{"compound": "Pb2InSe4 (lead indium selenide)", "space_group": "P-1", "method": "ML-r2SCAN+rVV10", "hole mass [m_e]": 0.76}